Crystal & Space group & System & Method & Result \\
\hline
AuAlO2 & R-3m & temperature: 300 & ML-DFT-r2SCAN & isotopically pure average lattice thermal conductivity at 300 K (r2SCAN, BTE) 41 W/(m K) \\
CuY2FrS4 & Cmcm, #63 & 300 K & ML-r2SCAN+rVV10 & monoisotopic lattice thermal conductivity 3.1 W/(m K) \\
Ga4CdP4Se & Cm, #8 & temperature: 300 & ML-DFT-r2SCAN & isotopically pure average lattice thermal conductivity at 300 K (r2SCAN, BTE) 15 W/(m K) \\
AlBe2AgSe4 & I-42m, #121 & - & ML-r2SCAN+rVV10 & isotopically pure average lattice thermal conductivity at 300 K (r2SCAN, BTE) 6 W/(m K) \\
AlKSb4 & Pnma, #62 & 300 K & ML-DFT-r2SCAN & monoisotopic lattice thermal conductivity 1.5 W/(m K) \\
Sr4ZrN4 & P-1 & - & ML-DFT-r2SCAN & isotopically pure average lattice thermal conductivity at 300 K (r2SCAN, BTE) 2.9 W/(m K) \\
Ca8Hg2Te5S5 & Pmm2 & at 300 K & ML-r2SCAN+rVV10 & monoisotopic lattice thermal conductivity 1.4 W/(m K) \\
Zn2BeS3 & P-1, #2 & temperature: 300 & ML-r2SCAN+rVV10 & isotopically pure average lattice thermal conductivity at 300 K (r2SCAN, BTE) 16 W/(m K) \\
CuV2ZrO8 & P21, #4 & - & ML-r2SCAN+rVV10 & isotopically pure average lattice thermal conductivity at 300 K (r2SCAN, BTE) 2.6 W/(m K) \\
La2SiPbO6 & P21/c, #14 & 300 K & ML-r2SCAN+U & monoisotopic lattice thermal conductivity 1.7 W/(m K) \\
Ni2MgCl6 & R-3, #148 & 300 K & ML-r2SCAN+U & monoisotopic lattice thermal conductivity 5 W/(m K) \\
ordered W0.5Mo0.5O2 & P-6m2, #187 & 300 K & ML-r2SCAN+rVV10 & monoisotopic lattice thermal conductivity 87 W/(m K) \\
BaSrSiGeAs4 & Aea2 & - & ML-r2SCAN+rVV10 & isotopically pure average lattice thermal conductivity at 300 K (r2SCAN, BTE) 1.3 W/(m K) \\
PdCdO2 & Pmna, #53 & temperature: 300 & ML-DFT-r2SCAN & isotopically pure average lattice thermal conductivity at 300 K (r2SCAN, BTE) 17 W/(m K) \\
Be2SnTiN4 & I-42m & temperature: 300 & ML-DFT-r2SCAN & isotopically pure average lattice thermal conductivity at 300 K (r2SCAN, BTE) 31 W/(m K) \\
TaK3Po3Se & R3m, #160 & - & ML-r2SCAN+rVV10 & isotopically pure average lattice thermal conductivity at 300 K (r2SCAN, BTE) 0.3 W/(m K) \\
Ga2Mg3P4 & Pbam, #55 & temperature: 300 & ML-DFT-r2SCAN & isotopically pure average lattice thermal conductivity at 300 K (r2SCAN, BTE) 2.4 W/(m K) \\
YSmO3 & C2/c & at 300 K & ML-DFT-r2SCAN & monoisotopic lattice thermal conductivity 4 W/(m K) \\
Ti4FeZnO10 & Amm2, #38 & 300 K & ML-r2SCAN+U & monoisotopic lattice thermal conductivity 6 W/(m K) \\
EuRbO2 & R-3m, #166 & 300 K & ML-DFT-r2SCAN & monoisotopic lattice thermal conductivity 7 W/(m K) \\
SnZnCd4Fr2S8 & C2/c, #15 & temperature: 300 & ML-r2SCAN+rVV10 & isotopically pure average lattice thermal conductivity at 300 K (r2SCAN, BTE) 0.5 W/(m K) \\
Nb2CoSr3O9 & P-3m1, #164 & 300 K & ML-r2SCAN+U & monoisotopic lattice thermal conductivity 3.1 W/(m K) \\
NaCuS2 & Pnma, #62 & 300 K & ML-DFT-r2SCAN & monoisotopic lattice thermal conductivity 2.0 W/(m K) \\
Hg4CdZn2MgSe8 & P2/m, #10 & - & ML-r2SCAN+rVV10 & isotopically pure average lattice thermal conductivity at 300 K (r2SCAN, BTE) 0.5 W/(m K) \\
KNaCaSiSe4 & Cc & - & ML-DFT-r2SCAN & isotopically pure average lattice thermal conductivity at 300 K (r2SCAN, BTE) 0.6 W/(m K) \\
tungsten(IV) telluride & R3m, #160 & - & ML-r2SCAN+rVV10 & isotopically pure average lattice thermal conductivity at 300 K (r2SCAN, BTE) 20 W/(m K) \\
Ni4CuO5 & I4/m, #87 & 300 K & ML-DFT-r2SCAN & monoisotopic lattice thermal conductivity 18 W/(m K) \\
ZnAl2Te4 & I-42m & temperature: 300 & ML-r2SCAN+rVV10 & isotopically pure average lattice thermal conductivity at 300 K (r2SCAN, BTE) 8 W/(m K) \\
Ga3AlYLa3O12 & Cmcm, #63 & 300 K & ML-DFT-r2SCAN & monoisotopic lattice thermal conductivity 3 W/(m K) \\
SrNa2GeO4 & I-42m, #121 & - & ML-DFT-r2SCAN & isotopically pure average lattice thermal conductivity at 300 K (r2SCAN, BTE) 3 W/(m K) \\
Mo6HfS8 & P-1, #2 & 300 K & ML-r2SCAN+rVV10 & monoisotopic lattice thermal conductivity 3.1 W/(m K) \\
MnHoRbSe3 & P1, #1 & 300 K & ML-r2SCAN+rVV10 & monoisotopic lattice thermal conductivity 1.2 W/(m K) \\